Machine-learning estimates, not calculations

NbB(010) on a Te(10-10) substrate
functional: surrogate r2SCAN+rVV10
remark: this method failed a lab check: work of separation
work per unit area to separate the interface into two free surfaces: 3.1 J m-2

Zr3Te(110) on a Nb2GaC(0001) substrate
functional: surrogate r2SCAN+rVV10
work per unit area to separate the interface into two free surfaces: 4.3 J m-2

Nb5Se4(110) on a V2GaC(0001) substrate
functional: surrogate r2SCAN+rVV10
work per unit area to separate the interface into two free surfaces: 2.8 J m-2

Cr(110) on a VSi2(11−21) (C40 type) substrate
functional: surrogate r2SCAN+rVV10
remark: this method has passed no lab check, and failed one on pairs that react
reversible work per unit area to separate the interface into two free surfaces: 4.2 J m-2